{"formula": "Ba2Cr3PtSn4", "sg": "P-4m2", "xc": "ML-r²SCAN", "absorption of a small sphere in water (400 to 700 nm) [μm²/μm³]": 18.1}
{"formula": "Sc3RuIn", "sg": "Fmmm", "xc": "ML-r²SCAN", "absorption of a small sphere in water (400 to 700 nm) [μm²/μm³]": 14.4}
{"formula": "Mg3CoLi12", "sg": "P4/mmm", "xc": "ML-r²SCAN", "absorption of a small sphere in water (400 to 700 nm) [μm²/μm³]": 33.5}
{"formula": "Rh3Zn2Si2", "sg": "R-3m", "xc": "ML-r²SCAN", "absorption of a small sphere in water (400 to 700 nm) [μm²/μm³]": 20.3}
{"formula": "Ag2BaSnSe3S", "sg": "P3m1", "xc": "ML-r²SCAN+rVV10", "absorption of a small sphere in water (400 to 700 nm) [μm²/μm³]": 6.49}
{"formula": "Y8In", "sg": "I4/mmm", "xc": "ML-r²SCAN", "absorption of a small sphere in water (400 to 700 nm) [μm²/μm³]": 23.0}
{"formula": "Y6PdS4", "sg": "P212121", "xc": "ML-r²SCAN", "absorption of a small sphere in water (400 to 700 nm) [μm²/μm³]": 33.2}
{"formula": "Ti2Ru5SnGa2", "sg": "P4/mbm", "xc": "ML-r²SCAN", "absorption of a small sphere in water (400 to 700 nm) [μm²/μm³]": 8.46}
{"formula": "Rh4NiAl5", "sg": "P4/mmm", "xc": "ML-r²SCAN", "absorption of a small sphere in water (400 to 700 nm) [μm²/μm³]": 20.1}
{"formula": "Tb3TaTi12Ga8", "sg": "Amm2", "xc": "ML-r²SCAN", "absorption of a small sphere in water (400 to 700 nm) [μm²/μm³]": 15.3}
{"formula": "CuNb5Sb", "sg": "P4/mmm", "xc": "ML-r²SCAN", "absorption of a small sphere in water (400 to 700 nm) [μm²/μm³]": 11.3}
{"formula": "AgSr5Zn3", "sg": "P63mc", "xc": "ML-r²SCAN", "absorption of a small sphere in water (400 to 700 nm) [μm²/μm³]": 46.9}